Rough figures, taken from calculations and perturbed at random.

Approximate r2SCAN+rVV10 with HSE06 band edges | 1L-SnSe2/1L-InSe | conduction band offset Ec(SnSe2) − Ec(InSe) | -0.90 eV
With the approximate r2SCAN+rVV10 with HSE06 band edges functional, the conduction band offset Ec(BiOCl) − Ec(WSe2) for 1L-BiOCl/1L-WSe2 works out to -0.6 eV.
The predicted conduction band offset Ec(PtSSe) − Ec(Mo0.25W0.75Te2) for 1L-PtSSe/1L-W0.75Mo0.25Te2, using approximate r2SCAN+rVV10 with HSE06 band edges, is -0.5 eV.
Within the approximate r2SCAN+rVV10 with HSE06 band edges approximation, the conduction band offset Ec(Mo0.25W0.75Se2) − Ec(PtTeSe) for Mo0.25W0.75Se2 on PtTeSe takes the value 0.7 eV.
The conduction band offset Ec(HfS3) − Ec(MoSTe) for HfS3 on MoSTe (remark: unreliable, as it has next to no gap), according to approximate r2SCAN+rVV10 with HSE06 band edges, is about -1.3 eV.
In this work, the conduction band offset Ec(Mo0.5W0.5Te2) − Ec(PtTeS) for 1L-W0.5Mo0.5Te2/1L-PtTeS (remark: unreliable, as it has next to no gap) at the approximate r2SCAN+rVV10 with HSE06 band edges level is 1.31 eV.
Within the approximate r2SCAN+rVV10 with HSE06 band edges approximation, the conduction band offset Ec(In2Se3-tet) − Ec(PtS2) for In2Se3-tet on PtS2 takes the value about 0.6 eV.
The conduction band offset Ec(ZrNCl) − Ec(MoSi2N4) obtained with approximate r2SCAN+rVV10 with HSE06 band edges for 1L-ZrNCl/1L-MoSi2N4 is -0.80 eV.
The conduction band offset Ec(Mo0.5W0.5Se2) − Ec(MoS2) obtained with approximate r2SCAN+rVV10 with HSE06 band edges for Mo0.5W0.5Se2 on MoS2 is 0.8 eV.
Checked the approximate r2SCAN+rVV10 with HSE06 band edges conduction band offset Ec(Mo0.75W0.25S2) − Ec(MoSi2N4) for 1L-W0.25Mo0.75S2/1L-MoSi2N4 and got about -0.33 eV.
When GaS on SnS is treated with approximate r2SCAN+rVV10 with HSE06 band edges, the conduction band offset Ec(GaS) − Ec(SnS) is -0.6 eV.
The approximate r2SCAN+rVV10 with HSE06 band edges result for the conduction band offset Ec(Mo0.5W0.5Te2) − Ec(WSe2) of Mo0.5W0.5Te2 on WSe2 is about -0.65 eV.
Using approximate r2SCAN+rVV10 with HSE06 band edges, we find that the conduction band offset Ec(Mo0.5W0.5Se2) − Ec(SnS2) for Mo0.5W0.5Se2 on SnS2 is 0.94 eV.
We consider 1L-W0.25Mo0.75Te2/1L-PtTe2, for which the approximate r2SCAN+rVV10 with HSE06 band edges conduction band offset Ec(Mo0.75W0.25Te2) − Ec(PtTe2) is 0.32 eV.
